Estimated by a model fitted to DFT

{"formula": "SiC", "sg": "P63mc", "case": "oxygen migration by the interstitial mechanism, 4H, charge +2", "xc": "ML-r2SCAN", "activation energy for migration [eV]": 2.87}